A fitted model's guesses (not first-principles results):

| Compound | Symmetry | Functional | Average volume per atom [Å³ per atom] |
|---|---|---|---|
| Zn<sub>2</sub>GaAlSb<sub>2</sub>S<sub>2</sub> | P1, No. 1 | ML-r²SCAN+rVV10 | 24.1 |
| Pd5O3 | Fm-3 | ML-r2SCAN | 13.1 |
| strontium tantalum tungsten arsenide SrTa<sub>26</sub>W<sub>20</sub>As<sub>4</sub> | P4/mmm, No. 123 | ML-r²SCAN+rVV10 | 17.4 |
| rhodium tantalum oxide RhTaO<sub>3</sub> | Pmmn, No. 59 | ML-r2SCAN | 11.9 |
| sodium protactinium selenide Na<sub>2</sub>PaSe<sub>3</sub> | C2/m, No. 12 | ML-HSE06+D3 | 24.6 |
| Ga<sub>3</sub>CoGe<sub>2</sub>MoP<sub>4</sub> | P2<sub>1</sub>/m, No. 11 | ML-r2SCAN | 16.8 |
| europium lithium silicide EuLiSi | Pnma, No. 62 | ML-r2SCAN | 21.8 |
| Mg-Ni-Pt compound Mg<sub>4</sub>Ni<sub>2</sub>Pt<sub>3</sub> | Immm, No. 71 | ML-r2SCAN | 15.0 |
| Ca3Y3Mo4C12 | I4/mmm | ML-r2SCAN | 13.8 |
| HgOs2Ge2 | I4/mmm | ML-r2SCAN | 17.7 |
| Ca-Cu-Al compound CaCuAl<sub>4</sub> | C2/m, No. 12 | ML-revTPSS | 18.1 |
| BiVF4 | Cmmm | ML-r²SCANh | 16.6 |
| Li<sub>2</sub>Ga<sub>3</sub>SbO<sub>8</sub> | P4<sub>3</sub>32, No. 212 | ML-r2SCAN | 10.5 |
| YBiSi<sub>2</sub>O<sub>7</sub> | C2, No. 5 | ML-r²SCAN+U | 13.3 |
| In<sub>3</sub>SbAs<sub>2</sub>Ir<sub>15</sub> | P4/mmm, No. 123 | ML-r2SCAN | 15.5 |
| hafnium niobium cadmium boride Hf<sub>2</sub>Nb<sub>6</sub>CdB<sub>7</sub> | P-4m2, No. 115 | ML-r2SCAN | 12.7 |
| Na<sub>2</sub>LiYAl<sub>2</sub>S<sub>6</sub> | C2/m, No. 12 | ML-r2SCAN | 20.8 |
| ytterbium yttrium iron hydride YbY<sub>2</sub>Fe<sub>6</sub>H<sub>3</sub> | C2/m, No. 12 | ML-r2SCAN | 13.5 |
| Y-Pd-Rh-Au compound Y<sub>8</sub>Pd<sub>15</sub>Rh<sub>5</sub>Au<sub>4</sub> | I4/mmm, No. 139 | ML-r2SCAN | 17.5 |
| Pa24AlIn7C16 | P2/m | ML-r2SCAN | 20.2 |
| Sr3AsCl3 | Pm-3m | ML-r²SCAN+rVV10 | 31.5 |
| BiPd<sub>6</sub>O<sub>8</sub>Cl | Fm-3m, No. 225 | ML-r²SCAN+U | 13.6 |
| La<sub>3</sub>BP | Cmcm, No. 63 | ML-r2SCAN | 28.0 |
| KLuYTaO<sub>6</sub> | C2, No. 5 | ML-r2SCAN | 14.5 |